Sr2IrNbO6 [C2/m], interstitial H atom by ML-r²SCAN with HSE06 band edges (remark: further charges may be stable) => (1+/0) level relative to the valence band maximum 2.10 eV
silicon carbide [P63mc], missing C atom by ML-DD-RSH-CAM (remark: further charges may be stable) => (1+/0) level relative to the valence band maximum 2.01 eV
gallium(III) arsenide [P63mc], N at the Ga position by ML-r²SCAN with HSE06 band edges (remark: further charges may be stable) => (1+/0) level relative to the valence band maximum 0.31 eV
Sr3CoNbN4 [P21/c], W at the Nb position by ML-DFT-HSE06 (remark: further charges may be stable) => (1+/0) level relative to the valence band maximum 1.66 eV
ordered Mg0.5Cd0.5SiP2 [I-4], Dy at the Cd position by ML-DFT-HSE06 (remark: further charges may be stable; 4f levels left out) => (1+/0) level relative to the valence band maximum 2.04 eV
Ba2TiOF6 [Cc], interstitial H atom by ML-r²SCAN with HSE06 band edges (remark: further charges may be stable) => (1+/0) level relative to the valence band maximum 4.29 eV
ordered GaTe0.375S0.625 [R3m], Ga on the Te site by ML-r²SCAN with HSE06 band edges (remark: further charges may be stable) => (1+/0) level relative to the valence band maximum 0.41 eV
CuAu-ordered copper aluminum sulfide, Cr at the Al position by ML-DFT-HSE06 (remark: further charges may be stable) => (1+/0) level relative to the valence band maximum 0.10 eV
C8H9N3O [P-1], O vacancy by ML-DFT-HSE06 (remark: further charges may be stable) => (1+/0) level relative to the valence band maximum 0.62 eV
CdBeSi2N4 [I-4], interstitial N by ML-r²SCAN with HSE06 band edges (remark: further charges may be stable) => (1+/0) level relative to the valence band maximum 1.96 eV
CdTe2O5 [Pbcn], F at the O position by ML-r²SCAN with HSE06 band edges (remark: further charges may be stable) => (1+/0) level relative to the valence band maximum 2.42 eV
Rb2S2 [P-62m], F on S's site by ML-DFT-HSE06 (remark: further charges may be stable) => (1+/0) level relative to the valence band maximum 0.68 eV
Suzuki phase Na6CdCl8, In at the Cd position by ML-r²SCAN with HSE06 band edges (remark: further charges may be stable) => (1+/0) level relative to the valence band maximum 3.79 eV
Ti2Te2O9 [P21/c], Ti on the Te site by ML-DFT-HSE06 (remark: further charges may be stable) => (1+/0) level relative to the valence band maximum 0.88 eV
Ca2CdAs2 [Cmc21], missing As atom by ML-DFT-HSE06 (remark: further charges may be stable) => (1+/0) level relative to the valence band maximum 1.22 eV
Mg2ZnO3 [P-3m1], Al at the Mg position by ML-r²SCAN with HSE06 band edges (remark: further charges may be stable) => (1+/0) level relative to the valence band maximum 4.97 eV
EuHo2S4 [Pnma], Zr at the Ho position by ML-r²SCAN+rVV10 with HSE06 band edges (remark: further charges may be stable; 4f levels left out) => (1+/0) level relative to the valence band maximum 1.31 eV
Li3BSe3 [Pnma], N at the Se position by ML-DFT-HSE06 (remark: further charges may be stable) => (1+/0) level relative to the valence band maximum 0.74 eV
Si(CN2)2 [P-4n2], N on Si's site by ML-DFT-HSE06 (remark: further charges may be stable) => (1+/0) level relative to the valence band maximum 1.61 eV
potassium lutetium sulfide [R-3m], P at the S position by ML-DFT-HSE06 (remark: further charges may be stable) => (1+/0) level relative to the valence band maximum 0.83 eV
BaGeSi3O9 [P-6c2], La at the Ba position by ML-r²SCAN with HSE06 band edges (remark: further charges may be stable) => (1+/0) level relative to the valence band maximum 4.92 eV
HfO2 [P21/c], Ta on Hf's site by ML-DFT-r2SCAN (remark: further charges may be stable) => (1+/0) level relative to the valence band maximum 4.39 eV
MgGeAs2 [I-42d], O on As's site by ML-DFT-HSE06 (remark: further charges may be stable) => (1+/0) level relative to the valence band maximum 0.28 eV
Lu2O2(O2) [C2/m], missing Lu atom by ML-r²SCAN with HSE06 band edges (remark: further charges may be stable) => (1+/0) level relative to the valence band maximum 0.98 eV